formula & space group & case & functional & remark & result \\
\hline
LiYbGeO4 & Pnma & - & ML-DFT-r2SCAN & - & mh* 5.7 m₀ \\
Hf₄GeSe₉ & R-3m, #166 & - & ML-r2SCAN+rVV10, without spin-orbit coupling, averaged at 300 K, over all directions & - & direction-averaged hole mass 0.64 m₀ \\
monolayer MoSi₂N₄/1T-TaS₂ & - & - & ML-r2SCAN+rVV10 & - & ideal work of separation (unrelaxed) 0.31 J/m2 \\
CoRhPt₆ & C2/m, #12 & - & ML-DFT-r2SCAN & - & predicted energy band gap 0.00 eV \\
Bi (0001) in contact with NaCl (001) (rock salt structure) & - & - & ML-r2SCAN+rVV10 with HSE06 band edges & - & electron Schottky barrier 3.16 eV \\
melt-quenched amorphous Co₃₂Ga₁₅Sc₂₃Zr₃₀ & - & - & ML-DFT-r2SCAN & a learned potential made the glass & ρ 6.30 g/cm^3 \\
BiMgVO₅ & P2₁/c, #14 & Co_Mg defect & ML-r2SCAN with HSE06 band edges & further charges may be stable & (0/+) CTL above the VBM 1.75 eV \\
glassy Nb₀.₈₅Y₀.₁La₀.₀₅O₂.₃₅ & - & - & ML-r2SCAN+rVV10 & a learned potential made the glass & ρ 4.50 g/cm^3 \\
OsSr gate electrode on HfO₂ & - & - & ML-DFT-r2SCAN & a learned potential made the glass; this method failed a lab check & effective gate work function φm,eff 3.30 eV \\
Co₃Ba gate electrode on SiO₂ & - & - & ML-DFT-r2SCAN & a learned potential made the glass; this method failed a lab check & effective gate work function φm,eff 2.89 eV \\
Cu₂ZnSiSe₂S₂ & C2, #5 & Sb_Si defect & ML-r2SCAN with HSE06 band edges & further charges may be stable & acceptor ionization energy (-/0) 1.32 eV \\
monolayer BiOCl/NbN (100) & - & - & ML-r2SCAN+rVV10 with HSE06 band edges & this method failed a lab check & electron Schottky barrier -0.64 eV \\
ZnIn₂S₄ & I-4, #82 & - & ML-DFT-r2SCAN & - & optical dielectric constant 5.55 \\
Na₂SrSe₂ & P-3m1, #164 & - & ML-DFT-r2SCAN & - & r2SCAN-calculated ε_inf 4.06 \\
Ge₃O₃N₂ & Cc, #9 & - & ML-DFT-r2SCAN & - & shear modulus of elasticity 62 GPa \\
AlO & I4/mmm, #139 & - & ML-r2SCANh & without LO-TO splitting & highest Γ-point phonon frequency 778 cm-1 \\
Cs₆BaCl₈ & R-3, #148 & - & ML-r2SCAN+rVV10 & - & electron effective mass m* 0.47 m₀ \\
inverse perovskite Ti₃AlN (110)/rhombohedral LaCuO₂ (01-12) stack & - & - & ML-r2SCAN+rVV10 with HSE06 band edges & this method failed a lab check & electron Schottky barrier 0.99 eV \\
Ba₂Th₃N₄ & P-3m1, #164 & - & ML-DFT-r2SCAN & - & predicted energy band gap 0.00 eV \\
TlCe₂Cl₆ & C2/m, #12 & - & ML-DFT-HSE06 & - & predicted energy band gap 0.34 eV \\
Ca2NiSn3 & Pmm2 & - & ML-DFT-r2SCAN & - & shear modulus of elasticity 23.1 GPa \\
NiSi64 & R-3m & interstitial H & an ML model of the study of a defect (r2SCAN, against HSE06's band edges) & further charges may be stable & formation energy of the defect with the Fermi level at mid-gap, under growth conditions that favour it 1.71 eV \\
C₃₄H₃₅N₃O₂ & P1, #1 & 300 K & ML-DFT-r2SCAN & - & isotopically pure κph 1.35 W/m-K \\
glassy AlYOxNy (Al:Y = 81:19, O:N = 74:26) & - & - & ML-DFT-r2SCAN & a learned potential made the glass & energy of formation -2.69 eV atom⁻¹ \\